Compound	Symmetry	Case	Method	Remark	Result
ordered HgTe0.875Se0.125(210) surface	F-43m	-	ML-r2SCAN+rVV10	-	vacuum work function 5.0 eV
NaTa0.25Nb0.75O3/KTa0.5Nb0.5O3 on SrHf0.25Ti0.75O3(001)	-	-	an ML model of a dielectric-dependent hybrid+SOC	this method failed a lab check	ΔE_c (second layer relative to the first layer) -0.1 eV
tin	Fd-3m	dilute P solute	ML-r²SCAN	-	E_sol relative to the pure solute element 0.6 eV
NiPb/HfO2 gate stack, with 2 O/nm² at the interface	-	-	ML-r²SCAN	a learned potential made the glass; this method failed a lab check	EWF 4.6 eV